Machine-learning estimates, not calculations

OsP2(101) (Pnnm) covered by CoO(100) (Fm-3m) / estimated r2SCAN+rVV10 / work of separation (WoS): 1.27 J/m^2
Fm-3m YB12(110) on Ia-3 Dy2O3(110) / estimated r2SCAN+rVV10 (remark: this method failed a lab check: work of separation) / work of separation (WoS): 2.66 J/m^2
Nb3B4(001) (Immm) covered by Zr(10-10) (P63/mmc) / estimated r2SCAN+rVV10 / work of separation (WoS): 4.35 J/m^2
Ir2P(110) (Fm-3m) covered by Hf5Ge3(10-10) (P63/mcm) / estimated r2SCAN+rVV10 / work of separation (WoS): 4.52 J/m^2
Cu2O(110) (Pn-3m) covered by VIr3(100) (Pm-3m) / estimated r2SCAN+rVV10 (remark: this method failed a lab check: work of separation) / work of separation (WoS): 3.27 J/m^2
OsAs2(010) (Pnnm) covered by MnPt(101) (P4/mmm) / estimated r2SCAN+rVV10 (remark: this method failed a lab check: work of separation) / work of separation (WoS): 2.37 J/m^2
Co2AlSi2(01-11) (P-3m1) covered by Er(10-11) (P63/mmc) / estimated r2SCAN+rVV10 / work of separation (WoS): 3.4 J/m^2
Pr2O2Se(01-11) (P-3m1) covered by Pt(111) (Fm-3m) / estimated r2SCAN+rVV10 (remark: this method failed a lab check: work of separation) / work of separation (WoS): 1.74 J/m^2
PtSn2(110) (Fm-3m) covered by WB(001) (I41/amd) / estimated r2SCAN+rVV10 / work of separation (WoS): 2.21 J/m^2
ZnAs(001) (Pbca) covered by Fe(100) (Im-3m) / estimated r2SCAN+rVV10 (remark: this method failed a lab check: work of separation) / work of separation (WoS): 2.35 J/m^2
Sr3P2O8(0001) (R-3m) covered by BaPdS2(110) (Cmcm) / estimated r2SCAN+rVV10 / work of separation (WoS): 0.47 J/m^2
CdS(11-20) (P63mc) covered by V3Si(110) (Pm-3n) / estimated r2SCAN+rVV10 (remark: this method failed a lab check: work of separation) / work of separation (WoS): 2.7 J/m^2
CoGe2(201) (Cmce) covered by Au(111) (Fm-3m) / estimated r2SCAN+rVV10 / work of separation (WoS): 2.02 J/m^2
Pm-3m ThTe(110) on I4/mmm TiGa3(001) / estimated r2SCAN+rVV10 / work of separation (WoS): 2.28 J/m^2
Ti2O3(01-12) (R-3c) covered by ScS(100) (Fm-3m) / estimated r2SCAN+rVV10 / work of separation (WoS): 1.8 J/m^2
SrSn2As2(0001) (R-3m) covered by NbGa3(001) (I4/mmm) / estimated r2SCAN+rVV10 / work of separation (WoS): 1.23 J/m^2
Pd5B2(201) (C2/c) covered by Cu(111) (Fm-3m) / estimated r2SCAN+rVV10 / work of separation (WoS): 3.19 J/m^2
P4/mmm SrNb4O6(001) on C2/m CuAl(11-2) / estimated r2SCAN+rVV10 / work of separation (WoS): 1.32 J/m^2
ZrRh3(111) (Pm-3m) covered by Mo3Al2C(100) (P4132) / estimated r2SCAN+rVV10 / work of separation (WoS): 4.56 J/m^2
SrSi6N8(100) (Imm2) covered by Ta(100) (Im-3m) / estimated r2SCAN+rVV10 (remark: this method failed a lab check: work of separation) / work of separation (WoS): 3.16 J/m^2
NbGa3(112) (I4/mmm) covered by Ni3Si(110) (Pm-3m) / estimated r2SCAN+rVV10 / work of separation (WoS): 4.05 J/m^2
Mg2SiO4(101) (Pnma) covered by CoSi(111) (P213) / estimated r2SCAN+rVV10 (remark: this method failed a lab check: work of separation) / work of separation (WoS): 1.56 J/m^2
CsICl2(11-20) (R-3m) covered by TiC(100) (Fm-3m) / estimated r2SCAN+rVV10 (remark: this method failed a lab check: work of separation) / work of separation (WoS): 0.23 J/m^2
Nb2GaC(0001) (P63/mmc) covered by NbGa3(112) (I4/mmm) / estimated r2SCAN+rVV10 / work of separation (WoS): 4.23 J/m^2